Compound & Method & Remark & CBO (barrier for electrons) [eV] \\
\hline
amorphous B$_{0.8}$Si$_{0.2}$S$_{1.6}$/SiGe interface & ML-r2SCAN with hybrid band edges, after melting in r2SCAN & this method failed a lab check & 2.23 \\
amorphous Si0.7Sc0.3N1.23 on GaN & ML-r2SCAN with hybrid band edges & a learned potential made the glass; this method failed a lab check & 1.41 \\
amorphous Sc$_{0.8}$Hf$_{0.2}$O$_{1.6}$/GaSb interface & ML-r2SCAN with hybrid band edges & a learned potential made the glass; this method failed a lab check & 2.27 \\
amorphous Ge$_{0.9}$B$_{0.1}$O$_{1.95}$/Ge$_7$Sn interface & ML-r2SCAN with hybrid band edges & a learned potential made the glass; this method failed a lab check & 1.96 \\